Machine-learning estimates, not calculations

## P6/mmm YSi2(11-20) on R-3m RbSmO2(0001)
ML-predicted r²SCAN+rVV10 results
remark: this method failed a lab check: work of separation
work of separation: 0.34 J/m²